crystal	theory	remark	energy of formation [eV/atom]
amorphous 30.7Ta2O5-45.8SiO2-23.5HfO2 (mol%)	ML-r2SCAN+rVV10	a learned potential made the glass	-3.1
amorphous Si14Se56Te30	ML-r2SCAN+rVV10	a learned potential made the glass	-0.1
amorphous 92.9ZnO-5.1SnO2-2Al2O3 (mol%)	ML-r2SCAN+rVV10	a learned potential made the glass	-1.6
amorphous Zr0.65Ca0.35O0.692N0.639	ML-r2SCAN+rVV10	a learned potential made the glass	-2.5
amorphous Sb14Te33Se53	ML-r2SCAN+rVV10	a learned potential made the glass	0.0
amorphous 57.6Ta2O5-40TeO2-2.4Y2O3 (mol%)	ML-r2SCAN+rVV10	a learned potential made the glass	-2.6
amorphous Si68H22N10 at 2.068 g/cm³	ML-r2SCAN+rVV10	a learned potential made the glass	0.0
amorphous Se67Te27Zn6 oxide	ML-r2SCAN+rVV10	a learned potential made the glass	-1.1
amorphous Co61Si39 oxide	ML-r2SCAN+rVV10	a learned potential made the glass	-2.3
amorphous Fe48P31W16Nb5	ML-r²SCAN	a learned potential made the glass	-0.1
amorphous Cu71Si22Y7	ML-r²SCAN	a learned potential made the glass	-0.1
amorphous Ge10Sb6Se72S12	ML-r2SCAN+rVV10	a learned potential made the glass	0.0
amorphous 58.2SnO2-23.4In2O3-18.4Al2O3 (mol%)	ML-r2SCAN+rVV10	a learned potential made the glass	-2.1
amorphous Si37Y35Ta28 oxynitride with 27% N	ML-r2SCAN+rVV10	a learned potential made the glass	-2.8
amorphous Ge23In14Te31Se32	ML-r2SCAN+rVV10	a learned potential made the glass	-0.2
amorphous Al0.58Hf0.27Si0.15O1.244N0.311	ML-r2SCAN+rVV10	a learned potential made the glass	-2.9